{"formula": "Ag5 Ga4 In1", "sg": "P1", "xc": "ML-DFT-r2SCAN", "universal anisotropy": 1.55}
{"formula": "ScGa3N4", "sg": "Cm", "xc": "ML-DFT-r2SCAN", "universal anisotropy": 0.123}